Q: What does ML-DFT-r2SCAN give for Y3Pd12ThS16 in Fm-3, No. 202?
A: The G-modulus is 34.6 GPa.

Q: What does ML-DFT-r2SCAN give for amorphous Ta53Al20Sc17Si10 oxide (remark: a learned potential made the glass)?
A: The ΔEf is -3.08 eV per atom.

Q: What does ML-r2SCAN0 give for ScTa2O6 in Cmmm, No. 65?
A: The static relative permittivity is 29.8.

Task: estimate the ML-HSE06 + SOC result for the GaAsSb (Sb fraction 0.25)/HgMgS (Hg fraction 0.6875) heterojunction, pseudomorphic on Zn0.25Cd0.75Se(001) (remark: this method failed a lab check).
Answer: valence-band offset (first layer minus the second layer) 1.20 eV

Q: What does ML-r2SCAN+rVV10 give for rhombohedral Ba2NF(10-14) on B3 BeTe(100) (remark: this method failed a lab check)?
A: The work of separation is 1.65 J/m2.

Task: estimate the ML-r2SCAN+rVV10 result for the interface between TiN(001) and orthorhombic perovskite-type CaZrO3(001) (remark: this method failed a lab check).
Answer: work of separation 1.39 J/m2

Q: What does ML-DFT-HSE06 give for Mn3O5(OH) in Cm, No. 8?
A: The predicted bandgap is 2.07 eV.

Q: What does ML-DFT-r2SCAN give for Zr3SnWO3 in P4/nmm, No. 129?
A: The bulk modulus B0 is 173 GPa.

Task: estimate the ML-r2SCAN+rVV10 with HSE06 band edges result for monolayer SnS in contact with graphite (remark: this method failed a lab check).
Answer: n-type Schottky barrier 1.65 eV

Task: estimate the ML model of a dielectric-dependent hybrid + SOC result for the NaTaO3/KNbO3 heterojunction, pseudomorphic on Sr0.5Pb0.5Sn0.75Ti0.25O3(001) (remark: this method failed a lab check).
Answer: valence-band offset (first layer minus the second layer) -0.21 eV

Task: estimate the ML-DFT-r2SCAN result for SrMgZnSi2 in P4/nmm, No. 129.
Answer: G-modulus 44.1 GPa

Task: estimate the ML-DFT-r2SCAN result for a V3Rh/c-BN(001) Schottky contact.
Answer: interfacial energy 3.47 J/m2

Q: What does ML-DFT-r2SCAN give for a (110)-oriented surface of La2Zn3Si6 in Cmcm, No. 63?
A: The specific surface energy is 0.95 J/m2.

Q: What does ML-r2SCAN+rVV10 with HSE06 band edges give for the cubic K2SiF6(110)/tetragonal ZnSiAs2(110) interface?
A: The valence-band offset (film minus the substrate) is -6.27 eV.

Task: estimate the ML-r2SCAN+rVV10 result for Lu2PoS2 in Immm, No. 71.
Answer: ΔHf -1.96 eV per atom

Q: What does ML-DFT-r2SCAN give for LaV3O6 in P42/n, No. 86?
A: The high-frequency dielectric constant ε∞ (r2SCAN) is 6.57.